Estimated by a model fitted to DFT

With surrogate r2SCAN+rVV10, we obtain for the Pt3Sn(111)/LaGaO3(100) interface (remark: this method failed a lab check: a work of adhesion's change between two substrates) an interface separation energy of 1.21 J/m^2.
Calculations on Fd-3m LaNi2(100) grown on Pm-3m TmMg(100) with surrogate r2SCAN+rVV10 yield a work of separation per unit area of 2.81 J/m^2.